| Formula | Space group | Case | Method | Remark | Result |
|---|---|---|---|---|---|
| Li9Pu10Mg5Pb6S30 | R3 | - | ML-HSE06 | - | estimated band gap 0.9 eV |
| monoclinic C8H6Br2O4 | No. 14 | - | ML-HSE06 | - | formation energy -0.3 eV per atom |
| (110)-oriented tetragonal Be2Cd2ZnSe5 surface | No. 119 | from the bulk band edges | ML-r2SCAN+rVV10 | - | ionization potential 5.8 eV |
| GaP(110)/Hf2Cu interface | - | - | ML-r2SCAN with HSE06 band edges | this method failed a lab check | electron barrier 1.1 eV |
| Zn(0001) on corundum-structured Ga2O3(0001) | - | - | ML-r2SCAN+rVV10 with HSE06 band edges | - | electron barrier 1.3 eV |
| Cd2Zn2(CN2)N2 | P63/mmc | - | ML-HSE06 | - | estimated band gap 1.5 eV |
| Pd | Fm-3m | dilute Al solute | ML-r2SCAN | - | heat of solution from its element -2.7 eV |
| SrMg2N2(0001) [P-3m1] deposited on ZnS(111)A [F-43m], fit 2 | - | - | ML-r2SCAN+rVV10 with HSE06 band edges | - | valence offset (film less substrate) 0.7 eV |
| triclinic Ba2CaMg3 | No. 2 | - | ML-r2SCAN | - | estimated band gap 0.0 eV |
| orthorhombic FeAlN2 | No. 71 | - | ML-HSEsol | - | formation energy -0.7 eV per atom |
| tetragonal LaY2ScSe4 | No. 111 | - | ML-r2SCAN | - | formation energy -2.0 eV per atom |
| tetragonal Ca2IrAgN | No. 123 | - | ML-r2SCAN | - | estimated band gap 0.0 eV |
| LiHfScAgN3 | P21/m | (10-1) surface, from the bulk band edges | ML-HSE06 | - | ionization potential 4.3 eV |
| junction between ZnxCd1−xSe (x = 0.3125) and MgSe1−xTex (x = 0.25), pseudomorphic on ZnTe(001) | - | - | ML-HSE06 + SOC | this method failed a lab check | electron barrier from the first layer into the second 1.1 eV |
| monoclinic Co3Ni2Pt2 | No. 12 | - | ML-r2SCAN | - | plasma frequency 5.3 eV |
| amorphous Zr50Ba22Sc15Al13 oxide | - | - | ML-r2SCAN+rVV10 | a learned potential made the glass | density 4.9 g/cm³ |